Estimates, from a fitted model

Columns: ML-estimated band-gap energy [electronvolts]; ML-estimated high-frequency dielectric constant; ML-estimated thermal conductivity λ [W/mK]
Eu2TbOs0.9Te0.1O6, 1.05 6.0 3.19
Mg₀.₀₁Ga₀.₉₉Sb₀.₉₉O₀.₀₁, 0.66 14.6 14.8
Rb2Hg6S7, 1.60 6.1 0.58
Ge(SF3)2 [P21/c], 4.47 2.28 1.51
Ga₁.₇₅In₀.₂₅O₃ (gallium indium oxide) [R3̄c, no. 167], 4.60 3.75 7.7
RbAl₂InSnO₆, 3.77 3.27 2.21
KV₂I₁.₁₄Br₁.₈₆O₁₃, 2.57 4.05 1.03
Cs₃Bi₁.₆₂Sb₀.₃₈Br₉, 2.50 4.25 0.234
La₂GeSe₄, 1.52 9.4 0.81
AgScTe₂ (silver scandium telluride), 0.79 11.2 1.00
Sr₀.₈Ba₁.₂MgMoO₆, 2.66 4.44 2.76
ZnO₀.₃₅S₀.₆₅, 3.01 4.84 6.9
HgLi₂Se₄Sn, 1.50 6.2 1.36
Y₃Se₆Sb₅O₅Cl₂, 1.54 8.7 1.13
SrSnN2, 1.83 6.3 7.5
GdAgSi₃O₈, 4.82 2.94 1.54
AlCdPSe, 2.54 6.7 6.4
CsMg2AlBr2O3, 6.56 2.54 1.95
Rb2KSmCl6, 6.17 2.50 0.87
LaCoS3, 0.58 10.4 1.73
Sm₄H₆S₄Tc, 1.71 7.0 1.71
langasite-type La₃HfGa₅O₁₄, 4.94 3.56 1.63
AlNO₄ [I4₁/amd, no. 141], 4.95 2.31 3.94
Zn₀.₉₂Cd₀.₀₈O (zinc cadmium oxide), 3.00 3.82 13.8